| Crystal | Space group | System | Functional | Migration barrier [eV] |
|---|---|---|---|---|
| Sc7Ir3 | P63mc | Sc migration by the vacancy mechanism, path: the easiest | ML-r2SCAN on a learned potential's paths | 0.63 |